Predictions of a model fitted to DFT for real and hypothetical materials.

- Zr2Ti3Si4 [P41212]: ML-r2SCAN meta-GGA modulus of elasticity in shear 107 GPa